Machine-learning estimates, not calculations

[ML-predicted HSE06 hybrid DFT] ferroelectric orthorhombic hafnium(IV) oxide, defect pair of a Cr interstitial defect and a C substitutional on O: binding energy (positive if they attract) (between neutral defects) = 3.02 eV